ML estimates for materials that may not exist (not simulated directly).

With ML-r2SCAN with HSE06 band edges, we obtain for La vacancy in BaLa2ZnO5 (I4/mcm) (in the growth that favours it most) (remark: further charges may be stable) a defect formation energy at mid-gap of 0.0 eV.